Neural-network predictions for possibly hypothetical materials.

Task: estimate the ML-r²SCAN+rVV10 with HSE06 band edges result for P6/mmm YSi2(10-10) on Fm-3m Rb2O(111), fit 2 (remark: this method failed a lab check).
Answer: electron barrier 2.13 eV

Q: What does ML-r²SCAN+rVV10 with HSE06 band edges give for a film of Fe3Al2Si4(010) [Cmcm] on As2Se3(010) [P21/c] (remark: this method failed a lab check)?
A: The electron barrier is 1.27 eV.

Q: What does ML-r²SCAN+rVV10 with HSE06 band edges give for a film of CoGa3(100) [P42/mnm] on La2O2Te(103) [I4/mmm] (remark: this method failed a lab check)?
A: The electron barrier is 1.35 eV.

Task: estimate the ML-r²SCAN+rVV10 with HSE06 band edges result for a film of Cu3Al(001) [Pmmn] on CuAlTe2(001) [I-42d] (remark: this method failed a lab check).
Answer: electron barrier 1.67 eV